Crystal	Functional	Remark	n-type Schottky barrier height [eV]
cubic CdS (110) with a ScGe (001) overlayer	ML-r2SCAN+rVV10 with HSE06 band edges	this method failed a lab check	0.02
P6/mmm ThNi2(0001) on I41/amd HfSiO4(100)	ML-r2SCAN+rVV10 with HSE06 band edges	this method failed a lab check	2.57
InSb (110) with a Ta2Ni (110) overlayer	ML-r2SCAN+rVV10 with HSE06 band edges	this method failed a lab check	-0.11
PoO2 (111) with a Mo2GaC (0001) overlayer	ML-r2SCAN+rVV10 with HSE06 band edges	this method failed a lab check	-0.14
CrCl3 (0001) with a Ni2Ge (001) overlayer	ML-r2SCAN+rVV10 with HSE06 band edges	this method failed a lab check	0.89
Cu2ZnSnSe4 (100) with an Au (100) overlayer	ML-r2SCAN+rVV10 with HSE06 band edges	this method failed a lab check	0.25
monoclinic Ga2O3 (100) with a Ni3Sn4 (001) overlayer	ML-r2SCAN+rVV10 with HSE06 band edges	this method failed a lab check	0.25
RbLuS2 (0001) with a RuAl (111) overlayer	ML-r2SCAN+rVV10 with HSE06 band edges	this method failed a lab check	3.08